Machine-learning estimates, not calculations

Within ML-r²SCAN+rVV10, CuAl$_{2}$ (101) [I4/mcm] on top of MgI$_{2}$ (01$\bar{1}$1) [P$\bar{3}$m1] (remark: this method failed a lab check: work of separation) is found to have an interfacial work of separation of 0.35 J/m^2. ZnP$_{2}$ (001) [P4$_{3}$2$_{1}$2] on top of GeTe (11$\bar{2}$0) [R3m] was studied in ML-r²SCAN+rVV10, where its interfacial work of separation equals 0.49 J/m^2. Fd-3m MgSc2S4(100) on I4/mmm CaO2(001) was studied in ML-r²SCAN+rVV10, where its interfacial work of separation equals 0.41 J/m^2. Cu$_{2}$SnTe$_{3}$ (010) [Imm2] on top of Nd$_{2}$O$_{2}$Te (103) [I4/mmm] was studied in ML-r²SCAN+rVV10 (remark: this method failed a lab check: work of separation), where its interfacial work of separation equals 0.55 J/m^2. the Cr (110)/B-terminated CuAl2-type W$_{2}$B (001) interface was studied in ML-r²SCAN+rVV10 (remark: this method has passed no lab check, and failed one on pairs that react), where its interfacial work of separation equals 4.96 J/m^2. MoO$_{2}$ (100) [P2$_{1}$/c] on top of Cr (100) [Im$\bar{3}$m] was studied in ML-r²SCAN+rVV10, where its interfacial work of separation equals 2.53 J/m^2. the NiAl (110)/ZrO2-terminated cubic perovskite-type BaZrO$_{3}$ (001) interface was studied in ML-r²SCAN+rVV10 (remark: this method failed a lab check: a work of adhesion's change between two substrates), where its interfacial work of separation equals 1.26 J/m^2. Within ML-r²SCAN+rVV10, In (001) [I4/mmm] on top of MoP (10$\bar{1}$1) [P$\bar{6}$m2] is found to have an interfacial work of separation of 2.33 J/m^2. ScAl$_{3}$ (111) [Pm$\bar{3}$m] on top of Ba$_{3}$MgNb$_{2}$O$_{9}$ (0001) [P$\bar{3}$m1] was studied in ML-r²SCAN+rVV10 (remark: this method failed a lab check: work of separation), where its interfacial work of separation equals 1.66 J/m^2. Within ML-r²SCAN+rVV10, ZrRu (100) [Pm$\bar{3}$m] on top of TaSb$_{2}$ (20$\bar{1}$) [C2/m] is found to have an interfacial work of separation of 2.92 J/m^2. Mo (110) [Im$\bar{3}$m] on top of Cu (111) [Fm$\bar{3}$m] was studied in ML-r²SCAN+rVV10, where its interfacial work of separation equals 4.15 J/m^2. Within ML-r²SCAN+rVV10, Ti$_{2}$O (01$\bar{1}$1) [P$\bar{3}$m1] on top of MoC (10$\bar{1}$0) [P$\bar{6}$m2] is found to have an interfacial work of separation of 5.29 J/m^2. Within ML-r²SCAN+rVV10, Mo$_{3}$Al$_{2}$C (100) [P4$_{1}$32] on top of NdSb (100) [Fm$\bar{3}$m] is found to have an interfacial work of separation of 2.13 J/m^2. AlGaAs$_{2}$ (112) [P$\bar{4}$m2] [zincblende (110)] on top of Ge (110) [Fd$\bar{3}$m] was studied in ML-r²SCAN+rVV10, where its interfacial work of separation equals 2.11 J/m^2. Ni$_{2}$Si (001) [Pnma] on top of PaN (100) [Fm$\bar{3}$m] was studied in ML-r²SCAN+rVV10, where its interfacial work of separation equals 2.98 J/m^2. Within ML-r²SCAN+rVV10, NdMg$_{2}$ (110) [Fd$\bar{3}$m] on top of Pb (111) [Fm$\bar{3}$m] is found to have an interfacial work of separation of 1.53 J/m^2. the Ca (111)/Ca-terminated orthorhombic perovskite-type CaZrO$_{3}$ (010) interface was studied in ML-r²SCAN+rVV10 (remark: this method failed a lab check: a work of adhesion's change between two substrates), where its interfacial work of separation equals 0.97 J/m^2. Within ML-r²SCAN+rVV10, Nb$_{5}$Te$_{4}$ (100) [I4/m] on top of ZrO$_{2}$ (100) [Pca2$_{1}$] (remark: this method failed a lab check: work of separation) is found to have an interfacial work of separation of 0.67 J/m^2. Pm-3m YAg(110) on P6/mmm TiB2(10-12) was studied in ML-r²SCAN+rVV10, where its interfacial work of separation equals 3.24 J/m^2. Pnma Ni2Si(001) on Cmcm HfGe2(010) was studied in ML-r²SCAN+rVV10, where its interfacial work of separation equals 3.59 J/m^2. Pm-3m HoRh(110) on I4/mcm Mo5Si3(100) was studied in ML-r²SCAN+rVV10, where its interfacial work of separation equals 3.47 J/m^2. Ho (0001) [P6$_{3}$/mmc] on top of Sr$_{2}$NBr (10$\bar{1}$4) [R$\bar{3}$m] was studied in ML-r²SCAN+rVV10 (remark: this method failed a lab check: work of separation), where its interfacial work of separation equals 1.2 J/m^2. Sr (10$\bar{1}$1) [P6$_{3}$/mmc] on top of Ca$_{2}$SiO$_{4}$ (110) [Pnma] was studied in ML-r²SCAN+rVV10 (remark: this method failed a lab check: work of separation), where its interfacial work of separation equals 0.66 J/m^2. Cs (100) [Im$\bar{3}$m] on top of RuAl (100) [Pm$\bar{3}$m] was studied in ML-r²SCAN+rVV10, where its interfacial work of separation equals 1.39 J/m^2.